- POF$_{4}$ in P2$_{1}$/c: ML-r2SCAN + spin-orbit coupling k-linear spin-splitting coefficient of the valence band 0.0000 eV Å
- Li$_{3}$NaTl$_{2}$Br$_{6}$ in C2/c: ML-r2SCAN + spin-orbit coupling k-linear spin-splitting coefficient of the valence band 0.0000 eV Å
- SrTeS3 in Pna21: ML-r2SCAN + spin-orbit coupling k-linear spin-splitting coefficient of the valence band 0.2472 eV Å
- RbZnRhF$_{6}$ in Imma: ML-r2SCAN + spin-orbit coupling k-linear spin-splitting coefficient of the valence band 0.0000 eV Å
- C$_{20}$H$_{15}$NS in P$\bar{1}$: ML-r2SCAN + spin-orbit coupling k-linear spin-splitting coefficient of the valence band 0.0000 eV Å
- BiSeI in Pnma: ML-r2SCAN + spin-orbit coupling k-linear spin-splitting coefficient of the valence band 0.0000 eV Å
- CaNiSnO4 in Imma: ML-r2SCAN + spin-orbit coupling k-linear spin-splitting coefficient of the valence band 0.0000 eV Å
- Mn$_{3}$PbF$_{16}$ in C2/m: ML-r2SCAN + spin-orbit coupling k-linear spin-splitting coefficient of the valence band 0.0000 eV Å
- Cs9BaH7Br7Cl11 in Ima2: ML-r2SCAN + spin-orbit coupling k-linear spin-splitting coefficient of the valence band 0.0869 eV Å
- Cs$_{2}$NaScF$_{6}$ in Fm$\bar{3}$m: ML-r2SCAN + spin-orbit coupling k-linear spin-splitting coefficient of the valence band 0.0000 eV Å
- RbYI$_{4}$ in C2/m: ML-r2SCAN + spin-orbit coupling k-linear spin-splitting coefficient of the valence band 0.0000 eV Å
- K$_{2}$LiAlF$_{6}$ in R$\bar{3}$m: ML-r2SCAN + spin-orbit coupling k-linear spin-splitting coefficient of the valence band 0.0000 eV Å
- BaCu2SiSe4 in I222: ML-r2SCAN + spin-orbit coupling k-linear spin-splitting coefficient of the valence band 0.0844 eV Å
- Ge$_{14}$H$_{17}$N$_{3}$O$_{4}$Pb in P$\bar{1}$: ML-r2SCAN + spin-orbit coupling k-linear spin-splitting coefficient of the valence band 0.0000 eV Å
- RbKPb$_{2}$Br$_{6}$ in R3: ML-r2SCAN + spin-orbit coupling k-linear spin-splitting coefficient of the valence band 0.4382 eV Å
- C6H8CdF2As2 in R-3m: ML-r2SCAN + spin-orbit coupling k-linear spin-splitting coefficient of the valence band 0.0000 eV Å